Machine-learning estimates, not calculations

Task: estimate the surrogate HSE06 result for C on the Al sublattice immediately neighbouring one Mn atom in an interstitial position in α-Al2O3.
Answer: binding energy for C_Al(-2) + Mn_i(0) → C_Al–Mn_i(-2) 4.53 eV

Q: What does ML-HSE06 give for N on O's site next to Sc on Hf's site in polar orthorhombic HfO2?
A: The fixed-charge binding energy for N_O(+5) + Sc_Hf(-1) → N_O–Sc_Hf(+4) is 1.57 eV.